In place of calculations or measurements, all entries below give a machine-learned model's estimate of what the named method would yield. Some random noise has been added.

Estimated HSE06 hybrid DFT | Co on Ge's site next to Zr on Si's site in zinc-blende SiGe (F-43m, an ordered alloy) | binding energy of the complex (positive if bound) for neutral pair from neutral constituents | about 1.8 eV
The short answer is that the estimated HSE06 hybrid DFT incremental binding energy (separate cluster and interstitial minus the combined complex, all neutral) for the complex formed when an interstitial boron atom joins the vacancy-dopant cluster Se2V in diamond-cubic Ge is 4.1 eV.
The estimated HSE06 hybrid DFT result for the sequential binding energy (energy with which the preformed neutral cluster holds one further neutral interstitial) of the defect in diamond cubic elemental silicon (Fd-3m, #227) made by adding an interstitial aluminum atom to the dopant-decorated vacancy Bi4V is 1.36 eV.
System: aluminum(111) on tantalum disilicide (11-21) with a sheet density of 3.5e14 chlorine atoms per cm² trapped beneath the film (remark: this method has passed no lab check, and failed one on pairs that react); functional: estimated r2SCAN+rVV10; interfacial work of separation (both surfaces relaxed, impurity retained by the one that binds it more strongly): 0.98 J/m².
Estimated HSE06 hybrid DFT predicts the interstitial detachment energy (cost of moving the added interstitial far from the cluster, all species neutral) for the complex formed when sodium at an interstitial site joins a dopant-vacancy complex of composition Ga2V in diamond cubic Si (Fd-3m) to be 2.3 eV.
Estimated HSE06 hybrid DFT predicts the pair binding energy (> 0 is attractive) for neutral pair from neutral constituents for the carbon–rhenium complex (C_O–Re_Sc) in cubic scandium oxide to be 3.6 eV.
With the estimated r2SCAN meta-GGA functional, the segregation energy (minimum dopant energy over interface sites minus its energy within the semiconductor) for gallium on the Ge sublattice at the Ho0.7Si0.3O1.41N0.16/germanium(100) interface (remark: an idealized interface; a learned potential made the glass) works out to about 0.0 eV.
The estimated HSE06 hybrid DFT number for the pair binding energy (neutral defects, positive if bound) of a Cu–F defect pair (Cu(Ge)–F(i)) in diamond-cubic Ge is about 0.9 eV.
